# Estimates from a network trained on simulations for possibly hypothetical materials

We ran ML-DFT-r2SCAN on TiCu₄Ag₇Au₁₁ [P6₃mc] and found that its resistivity ρ at 300 K is 17 μΩ-cm.
When TiYRe₂ [Fm3̄m] is calculated with ML-DFT-PBEsol, the resistivity ρ at 300 K is 25 μΩ-cm.
When GdRu₂In₂ [I4/mmm] is calculated with ML-DFT-PBEsol, the resistivity ρ at 300 K is 30 μΩ-cm.
When Cd2InRe6Ag3 [R-3m] is calculated with ML-DFT-PBEsol, the resistivity ρ at 300 K is 31 μΩ-cm.
When LaNi3Si2 [Imma] is calculated with ML-DFT-PBEsol, the resistivity ρ at 300 K is 39 μΩ-cm.
We ran ML-DFT-r2SCAN on Ca₁₀CrSi₆Ag₄Mo₅ [C2] and found that its resistivity ρ at 300 K is 120 μΩ-cm.
When Si₃B₂C₂ [R3̄m] is calculated with ML-DFT-r2SCAN, the resistivity ρ at 300 K is 18 μΩ-cm.
We ran ML-DFT-r2SCAN on CuPdTe2 [P-3m1] and found that its resistivity ρ at 300 K is 20 μΩ-cm.
We ran ML-DFT-r2SCAN on Pr₂InGe₂ [P4/mbm] and found that its resistivity ρ at 300 K is 53 μΩ-cm.
We ran ML-DFT-PBEsol on ReAu₅ [Cmmm] and found that its resistivity ρ at 300 K is 20 μΩ-cm.
When V3WN4 [P-6m2] is calculated with ML-DFT-PBEsol, the resistivity ρ at 300 K is 10 μΩ-cm.
We ran ML-PBEsol + SOC on CaAuAg [F4̄3m] and found that its resistivity ρ at 300 K is 12 μΩ-cm.
When SbPd₆Si₂ [P4₂/mnm] is calculated with ML-DFT-r2SCAN, the resistivity ρ at 300 K is 25 μΩ-cm.
When LiCoGe [P3m1] is calculated with ML-DFT-PBEsol, the resistivity ρ at 300 K is 23 μΩ-cm.
We ran ML-DFT-r2SCAN on rhodium triphosphide [Pnma] and found that its resistivity ρ at 300 K is 57 μΩ-cm.
When Ba2CaGe2N2 [P-6m2] is calculated with ML-DFT-r2SCAN, the resistivity ρ at 300 K is 51 μΩ-cm.